Machine-learning estimates, not calculations

[surrogate r²SCAN] diamond-cubic germanium, migration of the Sn_{Ge}–V_{Ge} pair, -2 charge state: migration barrier = 1.07 eV